Estimates for ideal, clean interfaces

ML-estimated r²SCAN+rVV10 predicts that cubic HoTe(100) on rhombohedral MnTiO₃(0001) (remark: this method failed a lab check: work of separation) has an ideal work of separation of 1.37 J/m2.
ML-estimated r²SCAN+rVV10 gives hexagonal Tm(10-10) on tetragonal ZrO₂(100) (remark: this method failed a lab check: work of separation) an ideal work of separation of 2.11 J/m2.
ML-estimated r²SCAN+rVV10 predicts that cubic YIr₂(110) on orthorhombic Ir₂Si(010) has an ideal work of separation of 4.65 J/m2.
ML-estimated r²SCAN+rVV10 predicts that tetragonal Zr₂Ni(211) on orthorhombic BaH₂(001) (remark: this method failed a lab check: work of separation) has an ideal work of separation of 1.5 J/m2.